Machine-learning estimates, not calculations

hexagonal Sc₂O₂S(0001) deposited on cubic LaP(100) by ML-r2SCAN+rVV10 -> work of separation 0.73 J/m²
cubic BaMoO₃(111) deposited on rhombohedral ZnSnF₆(01-12) by ML-r2SCAN+rVV10 (remark: this method failed a lab check: work of separation) -> work of separation 3.26 J/m²
β-Li₃Sb(100) deposited on tetragonal NiSi₃P₄(100) by ML-r2SCAN+rVV10 -> work of separation 1.1 J/m²
tetragonal Zr₂Si(101) deposited on hexagonal WSe₂(0001) by ML-r2SCAN+rVV10 (remark: this method failed a lab check: work of separation) -> work of separation 0.87 J/m²
trigonal Tm₂O₂S(0001) deposited on trigonal SnS₂(0001) by ML-r2SCAN+rVV10 -> work of separation 0.48 J/m²
F-43m CuCl(110) on R-3m AgScO2(0001) by ML-r2SCAN+rVV10 -> work of separation 0.75 J/m²
orthorhombic MgTi₂O₅(110) deposited on polar orthorhombic ZrO₂(100) by ML-r2SCAN+rVV10 -> work of separation 1.6 J/m²
monoclinic Hf₂Te(001) deposited on tetragonal Nb₅Te₄(110) by ML-r2SCAN+rVV10 -> work of separation 1.42 J/m²